Surrogate-model predictions

crystal; space group; system; method; remark; result
alpha-quartz GeO2; P3121; Ag_Ge-Cu_Ge pair; estimated HSE06; shallow levels aren't counted; -1/-2 level relative to the VBM 2.44 eV
wurtzite GaN; -; substitutional Sn on the Ga site in the first coordination shell of one F atom in an interstitial position; surrogate HSE06; shallow levels aren't counted; transition level above valence band (+2/0) 0.12 eV